Estimated by a model fitted to DFT

Q: What does ML-r2SCAN+rVV10 give for the trigonal dititanium oxide (01-11)/tetragonal tantalum phosphide (103) interface?
A: The work of interfacial separation is 3.11 J/m2.

Q: What does ML-r2SCAN+rVV10 give for P4/mcc NbTe4(100) on Fm-3m ZrO2(111) (remark: this method failed a lab check: work of separation)?
A: The work of interfacial separation is 0.35 J/m2.

Task: estimate the ML-r2SCAN+rVV10 result for P4/mmm TaRu(101) on P-3m1 MgCl2(0001) (remark: this method failed a lab check: work of separation).
Answer: work of interfacial separation 0.28 J/m2

Q: What does ML-r2SCAN+rVV10 give for the tetragonal magnesium fluoride (100)/trigonal titanium disulfide (0001) interface?
A: The work of interfacial separation is 0.24 J/m2.

Task: estimate the ML-r2SCAN+rVV10 result for potassium(110)/Pb-terminated lead titanate (100) (tetragonal perovskite type) (remark: this method failed a lab check: a work of adhesion's change between two substrates).
Answer: work of separation (WoS) 0.53 J/m2

Task: estimate the ML-r2SCAN+rVV10 result for F-43m SiGe(110) on P21/c Pb2O3(100).
Answer: work of interfacial separation 2.2 J/m2

Task: estimate the ML-r2SCAN+rVV10 result for the rhombohedral Ba2BiSbO6(01-12)/cubic copper tantalum telluride (100) interface.
Answer: work of interfacial separation 0.8 J/m2

Q: What does ML-r2SCAN+rVV10 give for the cubic scandium antimonide (100)/rhombohedral calcium stannate (10-14) interface (remark: this method failed a lab check: work of separation)?
A: The work of interfacial separation is 1.29 J/m2.